Calculated results with some random noise added

Formula; Space group; System; Method; Remark; Result
hexagonal SiC; No. 186; Beᵢ diffusion, 4H, charge state +2; approximate DFT-HSE06; -; migration barrier (within the (0 0 1) plane) 2.19 eV
zinc-blende SiGe; -; Fᵢ–V_{Ge}, an ordered alloy; approximate DFT-HSE06; "v_Ge–F_i can rearrange into a lower defect; v_Ge(0) can rearrange into a lower defect; F_i can rearrange into a lower defect"; binding energy (positive if they attract) (v_Ge(0) + F_i(-1) → v_Ge–F_i(-1)) 3.25 eV
monoclinic HfO₂; -; S_{O}–In_{Hf}; approximate DFT-HSE06; a level of In_Hf–S_O may be missing; binding energy (positive if they attract) (In_Hf(-1) + S_O(0) → In_Hf–S_O(-1)) 0.53 eV
cubic MgO (magnesium oxide); No. 225; Hᵢ–B_{Mg}; approximate DFT-HSE06; some electrons of B_Mg(-2) may be the host's own; binding energy (positive if they attract) (Fermi level at the conduction band's bottom) 2.99 eV
Al2O3; R-3c; Ge migration by the interstitial mechanism, corundum, charge 0; approximate DFT-HSE06; -; migration barrier (within the (0 0 1) plane) 1.96 eV
diamond (C); -; N_{C}–Mg_{C}; approximate DFT-HSE06; -; binding energy (positive if they attract) (Mg_C(-1) + N_C(+1) → Mg_C–N_C(0)) 4.36 eV
beta-Ga₂O₃; No. 12; Hᵢ–Mg_{Ga}; approximate DFT-HSE06; -; binding energy (positive if they attract) (between neutral defects) 4.06 eV
rutile SnO2; P42/mnm; F on O's site next to Ta on Sn's site; approximate DFT-HSE06; -; binding energy (positive if they attract) (between neutral defects) -0.77 eV
hexagonal WS₂ (tungsten sulfide); No. 194; Naᵢ diffusion, bulk 2H, charge state +1; approximate DFT-r2SCAN; r2SCAN's barrier changed by -0.16 eV from the smaller supercell to the larger, so it may not be converged in the cell's size; migration barrier (within the (0 0 1) plane) 1.21 eV
hexagonal AlN (aluminum nitride); No. 186; tin–vacancy pair moving on the aluminum sublattice, wurtzite, charge state -2; approximate DFT-HSE06; -; migration barrier (within the (0 0 1) plane) 2.2 eV
zinc-blende AlAs; No. 216; C_{As}–C_{As}; approximate DFT-HSE06; -; binding energy (positive if they attract) (between neutral defects) -0.77 eV
beta-Si₃N₄; -; Ti_{Si}–P_{Si}; approximate DFT-HSE06; "some electrons of P_Si–Ti_Si(-5) may be the host's own; P_Si–Ti_Si(-5) may not be converged; some electrons of P_Si(-3) may be the host's own"; binding energy (positive if they attract) (Fermi level at the conduction band's bottom) -1.17 eV